# Estimates from a network trained on simulations for real and hypothetical materials

Al2V10Ga4Si2Ge in P4/mmm by ML-HSE06 -> predicted energy band gap 0.0 eV
amorphous Ta61Cu39 by ML-r2SCAN (remark: a learned potential made the glass; the modulus is about 15% above a fully relaxed glass's) -> Young's modulus E 129 GPa
Y4RhO7 in C2/m by ML-r2SCAN (remark: without LO-TO splitting) -> highest optical phonon frequency at Γ 641 cm⁻¹
SrZnV(PO4)2 in P-1 by ML-r2SCAN+U -> ΔE_f -2.7 eV per atom
RbSrBO3 in P2_13 by ML-HSE06 -> predicted energy band gap 5.2 eV
Ge3H6NO5PCa in P2_1/c by ML-r2SCAN+rVV10 -> hole effective mass m_h* 2.5 mₑ
HfPd3 in P6_3/mmc, Pd and Hf on each other's sites, charge: 0 by ML-r2SCAN -> energy required to interchange two atoms on nearby lattice sites 3.0 eV
tantalum containing dissolved hafnium at 550 kelvin by ML-r2SCAN -> intergranular segregation free energy -0.5 eV
MgCoIr in Imma, (101) surface by ML-r2SCAN -> electron work function 3.4 eV
ZrZn contact to Ge(111) by ML-r2SCAN with HSE06 band edges (remark: this method failed a lab check) -> Schottky barrier height for electrons 0.5 eV
monolayer BiOBr on PtTe by ML-r2SCAN+rVV10 with HSE06 band edges (remark: this method failed a lab check) -> Schottky barrier height for electrons 0.0 eV
Cu3SbCl3 in Pm-3m by ML-HSE06 -> predicted energy band gap 0.0 eV
ZnNiMn3O8 in R-3m by ML-r2SCAN+U -> predicted energy band gap 1.9 eV
NaSr3TaO6 in R-3c, Vac(O) by ML-DD-RSH-CAM (remark: further charges may be stable) -> transition level ε(+/0) measured from the VBM 5.2 eV
ZnBeSe2 in Pma2 by ML-r2SCAN+rVV10 -> hole effective mass m_h* 0.6 mₑ
Cd5Be7As8 in P3m1 by ML-r2SCAN+rVV10 -> predicted energy band gap 0.4 eV
CdInSbO in R3m by ML-r2SCAN+rVV10 -> bulk modulus K 62 GPa
interface of In0.5625Ga0.4375As with InP, pseudomorphic on In0.25Al0.75As(001) by ML-HSE06 + spin-orbit coupling (remark: this method failed a lab check) -> CBO (InP relative to In0.5625Ga0.4375As) 0.3 eV
Li2La2HfS3O3 in C2/m by ML-r2SCAN -> electron band mass 0.8 mₑ
ordered Hf0.5Zr0.5O2(001) surface in P2_12_12_1 by ML-r2SCAN -> ionisation energy 7.5 eV
FeP2(010)/CdSnAs2(110) junction by ML-r2SCAN+rVV10 with HSE06 band edges -> VBO (FeP2 relative to CdSnAs2) -0.7 eV
Pd(001) on YTaO4(−111) (M′-fergusonite structure) by ML-r2SCAN+rVV10 (remark: this method failed a lab check) -> work of separation 1.1 J m⁻²
P-3m1 Ta2C(0001) on Fm-3m Li3Sb(111) by ML-r2SCAN+rVV10 with HSE06 band edges (remark: this method failed a lab check) -> Schottky barrier height for electrons 0.1 eV
Sn3GdSbS6 in R-3c, at 300 K by ML-r2SCAN+rVV10 -> monoisotopic lattice thermal conductivity 0.8 W/(m·K)